Predictions of a model fitted to DFT (not simulated directly):

With ML-HSE, we obtain for a SnNa2N2(2 0 -1) slab (No. 12) (from the bulk band edges) an ionization potential of 3.68 eV. With ML-HSE, we obtain for WCuRbCs2TeS4 (No. 11) an estimated energy gap of 1.49 eV. Calculations on the (001) surface of Mg4Co6Mo6ScGeC9 (Cm) with an ML model of the study of adsorption in HSE06+D4 (starting from r²SCAN's structures) yield an E_ads of NH3 (HSE06+D4) of -1.27 eV. With ML-HSE06 + SOC, we obtain for the Si1−xGex (x = 0.5625)/AlP1−xSbx (x = 0.25) interface on a (110) Ge substrate (remark: this method failed a lab check) a valence band discontinuity ΔE_v (positive if higher in Si0.4375Ge0.5625) of 0.66 eV. With ML-r²SCAN+rVV10, we obtain for R-3 MgTiO3(01-12) on Pnna SnWO4(100) (remark: this method failed a lab check) a work of separation W_sep of 0.99 J/m2. With ML-DD-r²SCANH with spin-orbit coupling, we obtain for Ba(SCAs)Cl (P21) an estimated energy gap of 3.86 eV. With ML-r²SCAN, we obtain for Ca3RaF8 (No. 221) a m_e* of 0.54 m₀. With ML-r²SCAN+rVV10 with HSE06 band edges, we obtain for Pm-3n Mo3Si(111) on F-43m ZnS(110) (remark: this method failed a lab check) an electron Schottky barrier of 1.33 eV. With ML-r²SCAN+rVV10, we obtain for ThEr2S5 (No. 12) (remark: 4f levels left out) an estimated energy gap of 1.99 eV. Calculations on F incorporated on the Te sublattice in ruthenium ditelluride (RuTe2) (No. 58) with ML-r²SCAN with HSE06 band edges (remark: further charges may be stable) yield a (0/+) CTL above the VBM of 0.12 eV. With ML-r²SCAN, we obtain for a-SiO2/(Be,W)O_x/a-HfO2 (Be:W = 75:25 in the interlayer) (remark: a learned potential made the glass; this method failed a lab check; the HfO2 is largely crystalline) a threshold voltage shift of 0.095 V. Calculations on Ba2TeSe5 (Cm) with ML-r²SCAN+rVV10 yield an effective mass of holes of 0.50 m₀. With ML-r²SCAN, we obtain for GaIrRhSc (No. 119) an estimated energy gap of 0.00 eV. Calculations on monolayer ZrS3 on an Ag(100) electrode with ML-r²SCAN+rVV10 yield an unrelaxed W_sep of 0.77 J/m2. Calculations on N on Na's site in NaGdSi2N4 (I-4) with ML-HSE (remark: further charges may be stable) yield a (−/0) CTL above the VBM of 2.21 eV. With ML-r²SCAN, we obtain for TlAgC2O6 (No. 148) a formation energy of -1.08 eV per atom.